Surrogate-model predictions

Formula	Method	Work of separation [J/m²]
Zn(0001) grown on ZrB$_{12}$(110)	ML-estimated r²SCAN+rVV10	2.27
I-42d CuGaSe2(101) on I-42d ZnSiAs2(101)	ML-estimated r²SCAN+rVV10	0.62